Estimated by a model fitted to DFT

crystal; method; remark; work of separation per unit area [J/m2]
trigonal PtSe₂ (0001)/cubic Ag₂MoO₄ (111) interface; ML-estimated r2SCAN+rVV10; this method failed a lab check: work of separation; 0.52